# Values estimated by a neural network for possibly hypothetical materials (not calculations)

1. K3Y3ZrS8 in R-3m: ML-r²SCAN+rVV10 K0 44.2 GPa